Estimates for ideal, clean interfaces

compound & functional & remark & ideal work of separation [J m⁻²] \\
\hline
In(101)/PtGeSe(010) interface & ML-estimated r²SCAN+rVV10 & this method failed a lab check: work of separation & 1.1 \\
YF$_{3}$(101)/AlAs(111)A interface & ML-estimated r²SCAN+rVV10 & - & 0.9 \\
Al(111)/CoAl(100) interface & ML-estimated r²SCAN+rVV10 & - & 5.7 \\
P63/mmc Cd(10-11) on P63/mmc NiSb(10-11) & ML-estimated r²SCAN+rVV10 & - & 2 \\
AgInTe$_{2}$(110)/ScNiBi(110) interface & ML-estimated r²SCAN+rVV10 & - & 1.6 \\
Zr$_{3}$AlN(001)/ZrIr$_{3}$(111) interface & ML-estimated r²SCAN+rVV10 & - & 4.3 \\
Cu(111)/Nb$_{2}$B$_{3}$(010) interface & ML-estimated r²SCAN+rVV10 & - & 3.7 \\
Hf$_{2}$Ge(112)/Co$_{2}$AlSi$_{2}$(0001) interface & ML-estimated r²SCAN+rVV10 & - & 3.3 \\
Al(111) coating on MoN(0001) & ML-estimated r²SCAN+rVV10 & this method has passed no lab check, and failed one on pairs that react & 3.1 \\
Ni$_{3}$Si(100)/ErMg(100) interface & ML-estimated r²SCAN+rVV10 & - & 3.9 \\
Pnma NiSi(011) on I41/amd ThSiO4(110) & ML-estimated r²SCAN+rVV10 & this method failed a lab check: work of separation & 1.4 \\
Hf$_{2}$Si(001)/ScN(100) interface & ML-estimated r²SCAN+rVV10 & this method failed a lab check: work of separation & 2.6 \\
KCl(100)/AlN(0001)B interface & ML-estimated r²SCAN+rVV10 & - & 0.9 \\
Mo$_{5}$Ge$_{3}$(110)/LaTe(100) interface & ML-estimated r²SCAN+rVV10 & - & 1.7 \\
Fd-3m TiW(111) [bcc (111)] on F-43m GaAs(110) & ML-estimated r²SCAN+rVV10 & this method failed a lab check: work of separation & 2.9 \\
Co$_{2}$FeAl(110)/K$_{2}$Te(110) interface & ML-estimated r²SCAN+rVV10 & this method failed a lab check: work of separation & 0.9 \\